Neither calculated nor measured, every value below is a machine-learned model's estimate of what the named method would find. Some random noise has been added.

Property: pair binding strength (energy by which the neutral pair lies below its separate neutral constituents); system: the nearest-neighbour pair of a single Na interstitial and Mn at a site normally held by Ge in SiGe, ordered as zinc blende (the real alloy is random); ML-estimated HSE06 value: about 1.6 eV.
Applied to a cluster of two Si substituted next to a vacancy in Ge (remark: all defects neutral), ML-estimated HSE06 gives the total binding energy as -0.1 eV.
System: the Ir(111)/wurtzite-type GaN(10-10) interface with B at 3.0 atoms per nm² (remark: not checked against measurements); functional: ML-estimated r2SCAN; interfacial work of separation: 2.48 J/m2.
For the vacancy-centred Be2AsV cluster in germanium, the ML-estimated HSE06 cluster binding energy (isolated neutral vacancy and dopants minus the neutral cluster) is 3.0 eV.
In ML-estimated HSE06, the total binding energy (neutral cluster relative to all its separate neutral parts, positive if bound) associated with the vacancy-dopant cluster SnSb3V in silicon is about 5.38 eV.
For cuprite Cu2O with Cl occupying one O site sitting right next to the Ru interstitial (remark: all defects neutral), we find the ML-estimated HSE06 pair binding energy to be 1.2 eV.
The entry for the first-neighbour pair formed by Bi on the Ge sublattice and the Mn_i defect in SiGe, ordered as zinc blende (the real alloy is random) records the ML-estimated HSE06 defect-pair binding energy (all species neutral, positive for attraction) as about 0.3 eV.
Applied to the first-neighbour pair formed by Au at an interstitial site and a single Ni atom replacing Si in Si (remark: all defects neutral), ML-estimated HSE06 gives the binding energy as 2.1 eV.
Method: ML-estimated HSE06; property: binding energy; structure: interstitial S in the first coordination shell of substitutional Pt on the Si site in SiGe, ordered as zinc blende (the real alloy is random) (remark: all defects neutral); value: about 0.6 eV.
[ML-estimated HSE06] The association energy (energy released on pairing, with all species neutral) for the Cr_i defect and a single Sc interstitial side by side in rutile SnO2 is 0.2 eV.
Based on ML-estimated HSE06, the pair binding energy (neutral charge states, negative if unbound) for Ti at a site normally held by Ga and Mo on the Ga sublattice on neighbouring sites in Ga2O3 (C2/m) is estimated at -0.05 eV.
